Machine-learning estimates, not calculations

* hafnium oxide in Pca21, complex formed by a substitutional Ca impurity at the Hf site and a substitutional Si impurity at the Hf site: surrogate DFT-HSE06 (remark: shallow levels aren't counted) (2-/4-) level relative to the valence band maximum 5.42 eV